ML-r2SCAN with hybrid band edges predicts that amorphous Lu0.9Al0.1O1.5 on GaAs (remark: a learned potential made the glass; this method failed a lab check) has a conduction band offset (Lu0.9Al0.1O1.5 relative to GaAs) of 1.93 eV. ML-r2SCAN+rVV10 predicts that Y4C5 (110) on top of indium phosphide (100) (remark: this method failed a lab check) has a W_sep of 1.90 J/m^2. ML-HSEsol predicts that cubic La2BeSnO6 in Fm-3m, cubic has a predicted Eg of 5.40 eV. ML-r2SCAN+rVV10 predicts that niobium nitride (001) covered by titanium (0001) (remark: this method failed a lab check) has a W_sep of 3.81 J/m^2.